Rough figures, taken from calculations and perturbed at random.

With approximate HSE06 + SOC, the segregation energy with respect to a bulk site for phosphorus replacing silicon at site 1 (surrounded by 2 Ge and 2 Si) in atomic layer 4 of sample 1 of an amorphous Ti₀.₆₂(Si,Ge)0.38 contact on Si₀.₅Ge₀.₅ is about -0.87 eV.
Method: approximate HSE06 (Ansatz, unrelaxed); property: segregation energy with respect to a bulk site; structure: B-doped a-Ti₀.₅₀Si₀.₅₀/Si contact sample 14 (dopant on Si site 4, layer 2, coordination: 3 Ti + 3 Si); value: -0.72 eV.
The value we adopt for the approximate HSE06 + SOC segregation energy with respect to a bulk site of wide model 1 of the a-Ti₀.₅₀Si₀.₅₀/Si interface with P_Si in plane 5 (site 8, 4 Si in the first shell) is -0.33 eV.
The short answer is that the approximate r2SCAN (VASP, relaxed) segregation energy with respect to a bulk site for Sb-doped a-Ti₀.₅₀Si₀.₅₀/Si contact sample 11 (dopant on Si site 1, layer 2, coordination: 1 Ti + 4 Si) is about -0.67 eV.
If approximate r2SCAN (VASP, unrelaxed, cutoff ev: 500, datasets: semicore) is used for substitutional Ga on Si site 5 (2 Ti and 3 Si neighbours) in plane 1 of the a-Ti₀.₅₀Si₀.₅₀/Si contact (wide sample 9), the resulting segregation energy with respect to a bulk site is about -0.98 eV.
The approximate r2SCAN (VASP, relaxed, k points: 4) result for the segregation energy with respect to a bulk site of Ga-doped a-Ti₀.₅₀Si₀.₅₀/Si contact sample 9 (dopant on Si site 4, layer 2, coordination: 2 Ti + 4 Si) is -1.40 eV.
We consider the In-on-Si defect in atomic layer 3 (site 1, next to 4 Si atoms) of the Si/amorphous Ti₀.₅₀Si₀.₅₀ junction, sample 11, for which the approximate HSE06 (VASP, unrelaxed, k points: 2, spin orbit: False) segregation energy with respect to a bulk site is -0.85 eV.
For reference, the approximate r2SCAN (VASP, relaxed, k points: 4, spin orbit: False) segregation energy with respect to a bulk site for Sb for Si in plane 2 (site 1, with 4 Si as neighbours) at a contact of amorphous Pt0.50Si0.50 on Si, sample 4 is about -0.7 eV.
The approximate r2SCAN (VASP, unrelaxed, k points: 8) segregation energy with respect to a bulk site for the Ga-on-Si defect in atomic layer 3 (site 3, next to 4 Si atoms) of the Si/amorphous Ni₀.₅₀Si₀.₅₀ junction, sample 4 is about -0.29 eV.
With the approximate r2SCAN (VASP, relaxed) functional, the segregation energy with respect to a bulk site for the B-on-Si defect in atomic layer 5 (site 1, next to 4 Si atoms) of the Si/amorphous Ti₀.₅₀Si₀.₅₀ junction, sample 13 works out to -0.37 eV.
With approximate r2SCAN (VASP, relaxed), the segregation energy with respect to a bulk site for the amorphous Ti₀.₅₀Ge₀.₅₀ contact to Ge with As substituted for Ge at film site 12 (neighbours: 7 Ti, sample 2) is -1.40 eV.
The approximate HSE06 + SOC value of the segregation energy with respect to a bulk site for Se-doped a-Ti₀.₅₀Si₀.₅₀/Si contact sample 11 (dopant on Si site 3, layer 1, coordination: 6 Ti + 2 Si) is about -1.9 eV.
In this work, the segregation energy with respect to a bulk site for substitutional Sn on Si site 2 (1 Ti and 4 Si neighbours) in plane 1 of the a-Ti₀.₅₀Si₀.₅₀/Si contact (wide sample 9) at the approximate r2SCAN (VASP, unrelaxed, spin orbit: False) level is about -0.11 eV.
Going by approximate r2SCAN (VASP, unrelaxed), the segregation energy with respect to a bulk site for phosphorus replacing silicon at site 1 (surrounded by 2 Ge and 2 Si) in atomic layer 3 of sample 1 of an amorphous Ti₀.₅₀(Si,Ge)0.50 contact on Si₀.₅Ge₀.₅ should be -0.3 eV.
For Ga_Si in the film at the a-Ti₀.₅₀(Si,Ge)0.50/Si₀.₅Ge₀.₅ interface (sample 7, site 9, neighbors: 3 Ti, 3 Ge, 1 Si), approximate r2SCAN (VASP, relaxed) gives the segregation energy with respect to a bulk site as about -0.27 eV.
Going by approximate HSE06 + SOC, the segregation energy with respect to a bulk site for Sb for Si in the film (site 4, with 7 Ti and 3 Si as neighbours) at a contact of amorphous Ti0.50Si0.50 on Si, sample 3 should be 0.74 eV.
